A fitted model's guesses for possibly hypothetical materials (not calculations).

CuMg₃₀FeO₃₂ [P4/mmm]
functional: ML-r2SCAN meta-GGA
remark: without LO-TO splitting
maximum zone-center phonon frequency (no LO-TO splitting): 638 cm⁻¹